tetragonal trinickel phosphide (100)/monoclinic cobalt monogermanide (100), fit 4; ML-r2SCAN+rVV10; shortest interfacial contact distance 2.23 Å
hexagonal Cu$_2$Ca$_2$S$_3$ (P6$_3$/mmc, No. 194); ML-r²SCAN; c-axis hole effective mass 2.66 mₑ